Estimates for ideal, clean interfaces

estimated r2SCAN+rVV10 run on C2/c lithium orthotantalate (001) covered by Fm-3m terbium arsenide (100) (remark: this method failed a lab check: work of separation) finished: work per unit area to separate the interface into two free surfaces = 1.24 J m-2
estimated r2SCAN+rVV10 run on R-3m RbLuSe2(10-14) covered by P63/mmc zinc(0001) (remark: this method failed a lab check: work of separation) finished: work per unit area to separate the interface into two free surfaces = 0.49 J m-2
estimated r2SCAN+rVV10 run on F-43m gallium arsenide (111)A covered by Fm-3m iridium(110) (remark: this method failed a lab check: work of separation) finished: work per unit area to separate the interface into two free surfaces = 3.26 J m-2
estimated r2SCAN+rVV10 run on P42/mnm magnesium antimonate (001) covered by P63/mmc osmium(0001) (remark: this method failed a lab check: work of separation) finished: work per unit area to separate the interface into two free surfaces = 3.19 J m-2
estimated r2SCAN+rVV10 run on Pnma neodymium scandate (101) covered by P4/nmm lanthanum copper oxysulfide (001) finished: work per unit area to separate the interface into two free surfaces = 1.39 J m-2
estimated r2SCAN+rVV10 run on Fm-3m sodium iodide (100) covered by Pnma lanthanum borate (101) finished: work per unit area to separate the interface into two free surfaces = 0.4 J m-2
estimated r2SCAN+rVV10 run on P63/mmc PtSn(10-10) on F-43m CdS(100) (remark: this method failed a lab check: work of separation) finished: work per unit area to separate the interface into two free surfaces = 1.09 J m-2
estimated r2SCAN+rVV10 run on P-31m ditantalum nitride (11-2-1) covered by P4/nmm zirconium monosulfide (001) finished: work per unit area to separate the interface into two free surfaces = 1.76 J m-2
estimated r2SCAN+rVV10 run on I41/amd TiO2(101) on Fm-3m Na2Te(110) finished: work per unit area to separate the interface into two free surfaces = 0.68 J m-2
estimated r2SCAN+rVV10 run on Pm-3m cobalt aluminide (110) covered by Im-3m chromium(110) finished: work per unit area to separate the interface into two free surfaces = 5.33 J m-2
estimated r2SCAN+rVV10 run on Cc dicopper tin trisulfide (010) covered by Cmcm barium zinc oxysulfide (110) finished: work per unit area to separate the interface into two free surfaces = 1.02 J m-2
estimated r2SCAN+rVV10 run on Fm-3m zirconia(111) covered by R-3m KTbS2(0001) finished: work per unit area to separate the interface into two free surfaces = 0.23 J m-2